Estimated by a model fitted to DFT

Calculations on a Ge–Sb defect pair (GeC–SbC) in cubic C (space group Fd$\bar{3}$m) with ML-estimated HSE yield an association energy ((Ge$_\text{C}$-Sb$_\text{C}$)$^{2+}$ from Ge$_\text{C}^{0}$ + Sb$_\text{C}^{+}$ + h⁺, isolated defects minus complex) of -2.75 eV.
Calculations on a Na–vacancy defect pair (NaSi–VSi) in zircon-type HfSiO$_{4}$ with ML-estimated HSE yield an association energy ((Na$_\text{Si}$-Va$_\text{Si}$)$^{0}$ from Na$_\text{Si}^{0}$ + Va$_\text{Si}^{0}$, isolated defects minus complex) of 2.44 eV.
With ML-predicted HSE, we obtain for a F–Li defect pair (F$_\text{O}$–Li$_\text{i}$) in monoclinic ZrHfO$_{4}$ (space group Pc) (an ordered alloy) an association energy (neutral pair from neutral constituents, isolated defects minus complex) of 0.53 eV.
With ML-estimated HSE, we obtain for C on As's site next to interstitial Fe in zinc-blende GaAs (space group F-43m) an association energy (p-type limit, E$_{F}$ = E$_{v}$, isolated defects minus complex) of 0.52 eV.
Calculations on a P–Be defect pair (P$_\text{C}$–Be$_\text{i}$) in 4H-SiC with surrogate HSE yield an association energy ((P$_\text{C}$-Be$_\text{i}$)$^{+}$ from P$_\text{C}^{+}$ + Be$_\text{i}^{0}$, isolated defects minus complex) of 0.34 eV.
Calculations on a Se–Se defect pair (SeO–SeO) in orthorhombic HfO$_{2}$ (space group Pca2$_{1}$) with ML-estimated HSE yield an association energy ((Se$_\text{O}$-Se$_\text{O}$)$^{2+}$ from Se$_\text{O}^{0}$ + Se$_\text{O}^{2+}$, isolated defects minus complex) of 1.32 eV.
Calculations on a B–Li defect pair (B$_\text{Y}$–Li$_\text{i}$) in cubic Y$_{2}$O$_{3}$ (space group Ia$\bar{3}$) with ML-estimated HSE yield an association energy ((B$_\text{Y}$-Li$_\text{i}$)$^{3-}$ from B$_\text{Y}^{2-}$ + Li$_\text{i}^{-}$, isolated defects minus complex) of 1.23 eV.
Calculations on a Ti–Y defect pair (TiCa–YCa) in fluorite CaF$_{2}$ with ML-estimated HSE yield an association energy ((Ti$_\text{Ca}$-Y$_\text{Ca}$)$^{+}$ from Ti$_\text{Ca}^{0}$ + Y$_\text{Ca}^{+}$, isolated defects minus complex) of 0.25 eV.
With ML-predicted HSE, we obtain for Ag on W's site next to Mo on W's site in 2H-WSe2 (space group P63/mmc) an association energy ((Ag$_\text{W}$-Mo$_\text{W}$)$^{+}$ from Ag$_\text{W}^{+}$ + Mo$_\text{W}^{0}$, isolated defects minus complex) of -0.03 eV.
Calculations on an Ag–B defect pair (AgLa–BAl) in rhombohedral perovskite AlLaO$_{3}$ with ML-HSE yield an association energy ((Ag$_\text{La}$-B$_\text{Al}$)$^{2-}$ from Ag$_\text{La}^{2-}$ + B$_\text{Al}^{0}$, isolated defects minus complex) of 0.24 eV.
With surrogate HSE, we obtain for a Ge–Si defect pair (GeGa–SiN) in GaN an association energy (neutral pair from neutral constituents, isolated defects minus complex) of 2.78 eV.
With ML-estimated HSE, we obtain for Na on Zr's site next to Si on Zr's site in monoclinic ZrO2 (space group P21/c) an association energy ((Na$_\text{Zr}$-Si$_\text{Zr}$)$^{+}$ from Na$_\text{Zr}^{+}$ + Si$_\text{Zr}^{0}$, isolated defects minus complex) of 1.3 eV.
Calculations on a C–Fe defect pair (CAl–FeAl) in α-Al$_{2}$O$_{3}$ with ML-HSE yield an association energy (neutral pair from neutral constituents, isolated defects minus complex) of 1.79 eV.
Calculations on a Mo–S defect pair (Mo$_\text{S}$–S$_\text{i}$) in molybdenite (MoS$_{2}$) (space group P6$_{3}$/mmc) with ML-estimated HSE yield an association energy ((Mo$_\text{S}$-S$_\text{i}$)$^{+}$ from Mo$_\text{S}^{+}$ + S$_\text{i}^{0}$, isolated defects minus complex) of 0.84 eV.
Calculations on a Ta–Zn defect pair (TaIn–ZnIn) in cubic In$_{2}$O$_{3}$ with ML-estimated HSE yield an association energy (E$_{F}$ = E$_{v}$ + E$_{g}$/2, isolated defects minus complex) of 0.99 eV.
With ML-HSE, we obtain for a N–Na defect pair (N$_\text{i}$–Na$_\text{i}$) in AlN an association energy (neutral pair from neutral constituents, isolated defects minus complex) of 4.12 eV.
Calculations on a C–Li defect pair (C$_\text{Si}$–Li$_\text{i}$) in α-quartz SiO$_{2}$ (space group P3$_{2}$21) with ML-estimated HSE yield an association energy (neutral pair from neutral constituents, isolated defects minus complex) of 1.89 eV.
With ML-HSE, we obtain for an Al–C defect pair (AlSn–CO) in cassiterite (SnO$_{2}$) an association energy ((Al$_\text{Sn}$-C$_\text{O}$)$^{5+}$ from Al$_\text{Sn}^{-}$ + C$_\text{O}^{6+}$, isolated defects minus complex) of 3.79 eV.
With ML-estimated HSE, we obtain for a Ge–Cu defect pair (Ge$_\text{Be}$–Cu$_\text{i}$) in bromellite (BeO) an association energy (neutral pair from neutral constituents, isolated defects minus complex) of 1.63 eV.
With ML-estimated HSE, we obtain for a Mo–Cr defect pair (Mo$_\text{Ti}$–Cr$_\text{i}$) in anatase TiO$_{2}$ (space group I4$_{1}$/amd) an association energy ((Mo$_\text{Ti}$-Cr$_\text{i}$)$^{0}$ from Mo$_\text{Ti}^{0}$ + Cr$_\text{i}^{0}$, isolated defects minus complex) of 0.44 eV.
Calculations on Ag on Si's site next to P on Si's site in diamond cubic Si (space group Fd-3m) with estimated HSE yield an association energy (neutral pair from neutral constituents, isolated defects minus complex) of 1.51 eV.
Calculations on a Bi–Li defect pair (Bi$_\text{Ge}$–Li$_\text{i}$) in zincblende SiGe (an ordered alloy) with estimated HSE yield an association energy (n-type limit, E$_{F}$ = E$_{c}$, isolated defects minus complex) of 0.16 eV.
With ML-predicted HSE, we obtain for a Li–Cl defect pair (Li$_\text{Mg}$–Cl$_\text{i}$) in MgO an association energy ((Li$_\text{Mg}$-Cl$_\text{i}$)$^{0}$ from Li$_\text{Mg}^{-}$ + Cl$_\text{i}^{+}$, isolated defects minus complex) of 1.18 eV.
Calculations on a N–K defect pair (N$_\text{P}$–K$_\text{i}$) in InP with ML-estimated HSE yield an association energy (p-type limit, E$_{F}$ = E$_{v}$, isolated defects minus complex) of 0.05 eV.
Calculations on a Bi–C defect pair (Bi$_\text{Ge}$–C$_\text{i}$) in Ge with ML-HSE yield an association energy ((Bi$_\text{Ge}$-C$_\text{i}$)$^{+}$ from Bi$_\text{Ge}^{+}$ + C$_\text{i}^{0}$, isolated defects minus complex) of 0.36 eV.
With ML-HSE, we obtain for an I–N defect pair (ISe–NSe) in ZnSe an association energy (n-type limit, E$_{F}$ = E$_{c}$, isolated defects minus complex) of 0.49 eV.
With surrogate HSE, we obtain for a Si–Sn defect pair (SiO–SnIn) in monoclinic ZnGaInO$_{4}$ (space group P2/m) (an ordered alloy) an association energy (p-type limit, E$_{F}$ = E$_{v}$, isolated defects minus complex) of -1.71 eV.
With surrogate HSE, we obtain for Al on Ga's site next to Sr on Ga's site in β-Ga2O3 (space group C2/m) an association energy (E$_{F}$ = E$_{v}$ + E$_{g}$/2, isolated defects minus complex) of 0.06 eV.
Calculations on C on O's site next to interstitial vanadium (V, which isn't a vacancy) in alpha-SnO (space group P4/nmm) with ML-estimated HSE yield an association energy ((C$_\text{O}$-vanadium$_\text{i}$)$^{+}$ from C$_\text{O}^{0}$ + vanadium$_\text{i}^{+}$, isolated defects minus complex) of 0.87 eV.
With ML-predicted HSE, we obtain for an Al–Lu defect pair (AlSi–LuSi) in zircon-type ZrSiO$_{4}$ an association energy (neutral pair from neutral constituents, isolated defects minus complex) of 0.58 eV.
Calculations on Zn on Ga's site next to Zn on Ga's site in zinc-blende GaP (space group F-43m) with ML-predicted HSE yield an association energy (neutral pair from neutral constituents, isolated defects minus complex) of 0.04 eV.
With ML-estimated HSE, we obtain for a Hf–Cr defect pair (Hf$_\text{B}$–Cr$_\text{i}$) in cubic BAs (space group F$\bar{4}$3m) an association energy (n-type limit, E$_{F}$ = E$_{c}$, isolated defects minus complex) of 0.47 eV.